# Approximate values from a learned model

Formula	Space group	Method	Shear modulus [GPa]
Al3Mg2NaSe4Te5	Pmn21	ML-r2SCAN+rVV10	13.0
GeIrZn2	Fm-3m	ML-r2SCAN	27.4
CuPtGaS4	Imma	ML-r2SCAN	50
Pt2Sc2SnTe	I-42d	ML-r2SCAN	55
MnCrNbO6	P312	ML-r2SCAN	117
F3HgO3Tc	C222	ML-r2SCAN+rVV10	10.7
AsCoF11Li3Sb	Cmcm	ML-r2SCAN+U	25.4
Al4Be2GeO12Sn	P42cm	ML-r2SCAN	139